Q: What does ML-r2SCAN meta-GGA give for ZnBa2TeO6 in I4/m, tetragonal?
A: The ionic permittivity is 13.2.

Task: estimate the ML-r2SCAN meta-GGA result for InPt2Ti2Sb in I-42d, tetragonal.
Answer: ionic permittivity 5.9

Q: What does ML-r2SCAN meta-GGA give for K3O3C in I4cm, tetragonal?
A: The ionic permittivity is 4.8.

Q: What does ML-r2SCAN+U and HSE06 give for ZnFeO(AsO4) in Cc?
A: The ionic permittivity is 11.0.

Task: estimate the ML-r2SCAN and r2SCAN+rVV10 result for Sr4SiAt4 in C2/m, monoclinic.
Answer: ionic permittivity 5.1

Q: What does ML-r2SCAN meta-GGA give for CaMnO2 in I4_1/amd, tetragonal?
A: The ionic permittivity is 19.1.

Q: What does ML-r2SCAN+U and HSE06 give for Ni2Gd2O5 in P4/mmm, tetragonal?
A: The ionic permittivity is 22.9.

Task: estimate the ML-r2SCAN and r2SCAN+rVV10 result for WOCl4 in I4.
Answer: ionic permittivity 2.17

Task: estimate the ML-r2SCAN+rVV10 and PBEsol+U result for Sr2RbNCl2 in P-3m1, trigonal.
Answer: ionic permittivity 8.2

Task: estimate the ML-r2SCAN meta-GGA result for AuSr23Ra7O31 in P-1, triclinic.
Answer: ionic permittivity 17.3

Q: What does ML-r2SCAN+U and HSE06 give for Sc2NiSe2O10 in P-1, triclinic?
A: The ionic permittivity is 7.7.

Q: What does ML-r2SCAN meta-GGA give for Cs4GeS4 in P2_1/c, monoclinic?
A: The ionic permittivity is 4.45.

Q: What does ML-r2SCAN meta-GGA give for SeOF2 in P21?
A: The ionic permittivity is 3.34.

Task: estimate the ML-r2SCAN meta-GGA result for ErWO4Br in P-1.
Answer: ionic permittivity 5.8

Task: estimate the ML-r2SCAN and HSE06 result for PbCdYSrBr2O3 in Cm, monoclinic.
Answer: ionic permittivity 9.6

Task: estimate the ML-r2SCAN and HSE06 result for MoLaO4 in P-1, triclinic.
Answer: ionic permittivity 16.7

Q: What does ML-r2SCAN meta-GGA give for SrMg2Si2O7 in Cmcm?
A: The ionic permittivity is 5.3.

Task: estimate the ML-r2SCAN meta-GGA result for AlCuGeS4 in I-4, tetragonal.
Answer: ionic permittivity 2.11

Task: estimate the ML-r2SCAN and r2SCAN+rVV10 result for Rb3SbSe4 in R3c, rhombohedral.
Answer: ionic permittivity 3.31

Task: estimate the ML-r2SCAN and r2SCAN+rVV10 result for ordered Mg0.5Hg0.5Se0.5S0.5 in P1, triclinic.
Answer: ionic permittivity 5.9

Task: estimate the ML-r2SCAN meta-GGA result for Na2KBO3 in Pmmn, orthorhombic.
Answer: ionic permittivity 4.24

Task: estimate the ML-r2SCAN and r2SCAN+rVV10 result for ordered Ba5In3.5Ga0.5P8 in P2_12_12_1, orthorhombic.
Answer: ionic permittivity 8.4

Task: estimate the ML-r2SCAN meta-GGA result for InBiCa2O6 in P2_1/c, monoclinic.
Answer: ionic permittivity 14.9

Task: estimate the ML-r2SCAN meta-GGA result for Na10Ni7Al12O36 in C2/m.
Answer: ionic permittivity 5.2